Estimates for ideal, clean interfaces

formula; theory; remark; work of separation W_sep [J/m^2]
C2/m Sr2Ru3O10(10-1)/P-6m2 TaN(10-10) junction; ML-predicted r²SCAN+rVV10; -; 2.54
R-3m Bi2Se3(0001)/I41/a BaWO4(101) junction; ML-predicted r²SCAN+rVV10; -; 0.26
P6/mmm HfB2(11-20)/Pm-3m RuAl(110) junction; ML-predicted r²SCAN+rVV10; -; 4.81
P63/mmc Cd(0001)/I41md NbAs(101) junction; ML-predicted r²SCAN+rVV10; -; 1.52
Cmcm NiB(010) on Fd-3m LuIr2(110); ML-predicted r²SCAN+rVV10; -; 3.72
R-3m NaTmS2(10-14)/P4/nmm BiOCl(001) junction; ML-predicted r²SCAN+rVV10; -; 0.54
Ni(111) on CaMoO4(001) (scheelite structure); ML-predicted r²SCAN+rVV10; this method failed a lab check: a work of adhesion's change between two substrates; 1.02
I4/mcm Ta2Ni(110) on R-3m Bi4Se3(0001); ML-predicted r²SCAN+rVV10; -; 2.76
Fd-3m YPt2(111)/R-3m PtCoO2(0001) junction; ML-predicted r²SCAN+rVV10; -; 5.34
Pm-3m TmAu(110)/Pnma Ru2Si(100) junction; ML-predicted r²SCAN+rVV10; -; 3.71
Fm-3m Ag(110)/C2/c CaAl4O7(110) junction; ML-predicted r²SCAN+rVV10; this method failed a lab check: work of separation; 1.08
Pnnm CuSe2(010)/I41/amd Sn(100) junction; ML-predicted r²SCAN+rVV10; -; 0.61
P42/mnm TaO2(100)/Fm-3m La(111) junction; ML-predicted r²SCAN+rVV10; -; 1.93
P-3m1 HfTe2(0001)/P21 Te2O5(10-1) junction; ML-predicted r²SCAN+rVV10; this method failed a lab check: work of separation; 0.22
Fm-3m MgO(100)/Fm-3m AgCl(100) junction; ML-predicted r²SCAN+rVV10; -; 0.5
I4/mmm Gd2BiO2(101)/F-43m AlP(111)A junction; ML-predicted r²SCAN+rVV10; this method failed a lab check: work of separation; 1.29
P6/mmm LaZn5(0001)/I4/mmm MoSi2(110) junction; ML-predicted r²SCAN+rVV10; -; 2.89
P4/mmm FePt(100)/Fm-3m Co2MnGa(110) junction; ML-predicted r²SCAN+rVV10; -; 4.42
I-42m Ag2BaGeS4(001)/Fd-3m Lu2Ti2O7(100) junction; ML-predicted r²SCAN+rVV10; -; 1.18
Fm-3m Co2FeSi(100)/Pm-3m AuZn(100) junction; ML-predicted r²SCAN+rVV10; -; 3.44
Nb(110) on top of BN(0001) (layered boron nitride type); ML-predicted r²SCAN+rVV10; this method failed its lab check; 0.45
Im-3m Li(100)/Pm-3n Mo3Ge(111) junction; ML-predicted r²SCAN+rVV10; -; 2.27
C2/c Ta6S(001)/Pnnm Pd2B(110) junction; ML-predicted r²SCAN+rVV10; -; 4.37
P63/mmc C(0001)/Fm-3m K2PdCl6(111) junction; ML-predicted r²SCAN+rVV10; this method failed a lab check: work of separation; 0.2
Pmn21 Cu2HgSiS4(110)/4H SiC(10-10) junction; ML-predicted r²SCAN+rVV10; -; 1.83
I41/amd HfSiO4(101)/I41/amd TiO2(101) junction; ML-predicted r²SCAN+rVV10; -; 1.34
C2/m TiO(20-1)/I-42d CuAlTe2(001) junction; ML-predicted r²SCAN+rVV10; this method failed a lab check: work of separation; 1.21
I4/mmm In(001) on Ccce AuSn4(110); ML-predicted r²SCAN+rVV10; -; 0.99
Fm-3m Ir2P(100)/Fm-3m Co2FeAl(100) junction; ML-predicted r²SCAN+rVV10; -; 6.25
I-4 Zr3Te(101)/P63/mmc TaS2(0001) junction; ML-predicted r²SCAN+rVV10; -; 2.19
P6/mmm NdGa2(0001)/I-42d SiO2(110) junction; ML-predicted r²SCAN+rVV10; this method failed a lab check: work of separation; 2.63
Ibam Ti6Ge5(011)/Pnma SnSe(100) junction; ML-predicted r²SCAN+rVV10; this method failed a lab check: work of separation; 1.77